Formula & Theory & Free energy of segregation to grain boundaries [eV] \\
\hline
Y dissolved in Ti at 700 K & ML-r2SCAN & -0.26 \\
Nb dissolved in W at 600 K & ML-r2SCAN & -0.33 \\